Q: What does ML-r²SCAN give for CuAl3 [I4/mmm]?
A: The bulk resistivity at room temperature is 4.6 μΩ·cm.